Estimates for ideal, clean interfaces

Within ML-r2SCAN+rVV10, a film of Pd7Se4 (010) on CuInSe2 (101) (remark: this method failed a lab check: work of separation) is found to have a work of separation of 1.2 J/m^2. Within ML-r2SCAN+rVV10, a film of Rh (110) on YGe3 (010) is found to have a work of separation of 4.7 J/m^2.